Estimates, from a fitted model

Each compound, then its ML-estimated elastic stiffness constant C44 [gigapascals]
HfMgV: 49.5
LaNi: 20.4
K3BeH5: 11.4
Mo3Sb5.53Te1.47: 75
NIr: 127
Dy3In5O12: 70
Ti0.87Fe0.13: 48.1
BeClF: 12.1
Rb4MnCl6: 7.4
PbMg0.57Nb0.43O3: 70
Ho4TlAs3S14: 22.2
Fe2Ge2O7: 62
Pt0.9Co0.1: 99
Ca0.69Zn0.31O: 68
Ca0.99Cl3CsTm0.01: 9.7
Dy0.94Tb0.06 (space group P63/mmc): 23.4
MgIBr: 5.5
S5GeAl2: 25.5
AgNi (space group Fm-3m): 74
Sr7H12Br2: 24.9
Ca7F12Cl2: 36.7
ZrBr4: 5.0
Fe0.77Mn0.23 (space group Fm-3m): 142
Re3P7: 148